Estimated by a model fitted to DFT

{"compound": "P-3m1 ZrSe2(0001) on R-3m RbLuO2(10-14)", "method": "ML-r2SCAN+rVV10", "work of separation [J/m^2]": 0.5}
{"compound": "P42/mnm MoO2(101) on P-3m1 Ho2O2Se(01-11)", "method": "ML-r2SCAN+rVV10", "remark": "this method failed a lab check: work of separation", "work of separation [J/m^2]": 1.4}
{"compound": "cubic perovskite KMgH3(110) on a cubic GaAs(110) substrate", "method": "ML-r2SCAN+rVV10", "work of separation [J/m^2]": 1.1}
{"compound": "hexagonal MoC(10-10) on an orthorhombic TiSi(110) substrate", "method": "ML-r2SCAN+rVV10", "work of separation [J/m^2]": 3.6}
{"compound": "L12 NbRh3(100) on a cubic HfW2(100) substrate", "method": "ML-r2SCAN+rVV10", "work of separation [J/m^2]": 5.6}
{"compound": "MoSi2(101) (molybdenum disilicide type) covered by Sr(111)", "method": "ML-r2SCAN+rVV10", "remark": "this method has passed no lab check, and failed one on pairs that react", "work of separation [J/m^2]": 2.1}
{"compound": "fluorite-type PtIn2(111) on a rhombohedral SmSI(0001) substrate", "method": "ML-r2SCAN+rVV10", "remark": "this method failed a lab check: work of separation", "work of separation [J/m^2]": 0.4}
{"compound": "A15 W(111) on a cubic Mo3Si(111) substrate", "method": "ML-r2SCAN+rVV10", "work of separation [J/m^2]": 6.4}
{"compound": "WO3(010) (monoclinic tungsten trioxide type) covered by Ag(001)", "method": "ML-r2SCAN+rVV10", "remark": "this method failed a lab check: a work of adhesion's change between two substrates", "work of separation [J/m^2]": 0.7}
{"compound": "MgCu2-type HfMo2(110) on a spinel MgSc2S4(110) substrate", "method": "ML-r2SCAN+rVV10", "remark": "this method failed a lab check: work of separation", "work of separation [J/m^2]": 2.3}
{"compound": "hexagonal Y5Ge3(10-10) on a MAX-phase V2GaC(10-10) substrate", "method": "ML-r2SCAN+rVV10", "work of separation [J/m^2]": 2.1}
{"compound": "palmierite-type Sr3V2O8(01-12) on a rhombohedral ZnSnF6(01-12) substrate", "method": "ML-r2SCAN+rVV10", "work of separation [J/m^2]": 0.9}
{"compound": "P63/mcm Zr5Si3(10-10) on Fm-3m YH2(111)", "method": "ML-r2SCAN+rVV10", "work of separation [J/m^2]": 2.2}
{"compound": "C2/m HgCdO2(11-1) on Ibam Ba2ZnBi2(110)", "method": "ML-r2SCAN+rVV10", "work of separation [J/m^2]": 1}
{"compound": "CrB-type NiB(010) on a cubic NbO(110) substrate", "method": "ML-r2SCAN+rVV10", "work of separation [J/m^2]": 1.6}
{"compound": "cubic HfB12(111) on an orthorhombic Mo2C(010) substrate", "method": "ML-r2SCAN+rVV10", "work of separation [J/m^2]": 5.4}
{"compound": "L12-ordered CuAu3(100) on a rhombohedral Ca2PI(10-14) substrate", "method": "ML-r2SCAN+rVV10", "remark": "this method failed a lab check: work of separation", "work of separation [J/m^2]": 1.3}
{"compound": "rhombohedral KErS2(0001) on a cubic ThO2(111) substrate", "method": "ML-r2SCAN+rVV10", "work of separation [J/m^2]": 0.3}
{"compound": "hexagonal Ti(0001) on a hexagonal Li3P(0001) substrate", "method": "ML-r2SCAN+rVV10", "remark": "this method failed a lab check: work of separation", "work of separation [J/m^2]": 1.6}
{"compound": "fcc Cu(100) on a cubic antiperovskite K3OI(110) substrate", "method": "ML-r2SCAN+rVV10", "remark": "this method failed a lab check: work of separation", "work of separation [J/m^2]": 0.4}
{"compound": "CsCl-type VTc(110) on a B1 MgO(100) substrate", "method": "ML-r2SCAN+rVV10", "remark": "this method failed a lab check: work of separation", "work of separation [J/m^2]": 1}
{"compound": "antifluorite Na2Te(110) on an orthorhombic SnS(100) substrate", "method": "ML-r2SCAN+rVV10", "work of separation [J/m^2]": 0.3}
{"compound": "body-centered cubic Ta(100) on a cubic SrHg(100) substrate", "method": "ML-r2SCAN+rVV10", "work of separation [J/m^2]": 2.3}
{"compound": "cementite-type Cr3C(010) on a tetragonal CuAlSe2(101) substrate", "method": "ML-r2SCAN+rVV10", "remark": "this method failed a lab check: work of separation", "work of separation [J/m^2]": 3}
{"compound": "Pm-3m ZrRh3(110) on P-3m1 La2O3(0001)", "method": "ML-r2SCAN+rVV10", "remark": "this method failed a lab check: work of separation", "work of separation [J/m^2]": 1.7}
{"compound": "hexagonal NiSb(10-10) on a hexagonal Nb3Te4(10-10) substrate", "method": "ML-r2SCAN+rVV10", "work of separation [J/m^2]": 1}
{"compound": "tetragonal ZrAl3(001) on a cubic ScAl3(100) substrate", "method": "ML-r2SCAN+rVV10", "work of separation [J/m^2]": 3.4}
{"compound": "cubic TbHg(110) on a rhombohedral Ni3C(11-23) substrate", "method": "ML-r2SCAN+rVV10", "work of separation [J/m^2]": 3.5}
{"compound": "B2 TbZn(110) on a cubic FeCo(110) substrate", "method": "ML-r2SCAN+rVV10", "work of separation [J/m^2]": 3.4}
{"compound": "hexagonal MoSe2(0001) on a hexagonal InGaO3(0001) substrate", "method": "ML-r2SCAN+rVV10", "work of separation [J/m^2]": 0.4}
{"compound": "orthorhombic Mo2C(111) on a tetragonal Zr5Te4(110) substrate", "method": "ML-r2SCAN+rVV10", "work of separation [J/m^2]": 2.3}
{"compound": "pyrite-type PdAs2(110) on a hexagonal NiAs(10-11) substrate", "method": "ML-r2SCAN+rVV10", "work of separation [J/m^2]": 1.8}